| Crystal | Space group | System | Theory | VBM depth below vacuum [eV] |
|---|---|---|---|---|
| P2F7 | P21/m | (011) surface, from the bulk band edges | ML-r²SCAN+rVV10 | 8.24 |
| Sc3AsO6 (001) | Pbca, no. 61 | from the bulk band edges | ML-DFT (r2SCAN) | 5.92 |